Estimates, from a fitted model

ML-estimated volume per atom [Å³]
K3Mn3SnB7O16 = 12.3
GaH11C4Se2N2 = 11.3
Y7Fe3 = 25
La5Cu6Sb3O21 = 12.8
Sc2P3H3Se9 = 23
Na2HgGe2Se6 = 27
C13H6ClO2 = 10.6
NaDyNiTeO6 = 11.7
ScGa2O4 = 11.0
Li2NiS2O12H8 = 9.2
Sr5Pt2Au = 31
Hf3TlSe6 = 27
MgSi4Pd2 = 16.3
HfRh2 = 15.8
Na2ZnH10S1.9Cl0.1O13 = 9.8
Sr3La2C5O15F2 = 12.6
Ca3LuGa3O9 = 13.7
beryllium phosphide = 12.8
CsAuCl4 = 31
NiPH7C4ClO = 11.2
monoclinic Cu3P15Br2 (No. 14) = 21
CsMo2P3O13 = 14.6
Cs2LiNdCl6 = 30
NaAsSe = 25
K2HfO3 = 17.6
PrH5Se2O8 = 11.8
Zr3Pd4 = 17.8
InAg0.97Cu0.03Se2 = 27
LaPd3Cl6O6F21 = 15.9
ZnH9C3SeClO = 11.3
Na5FePO2 = 18.0
BaSi4O6N7K16 = 19.7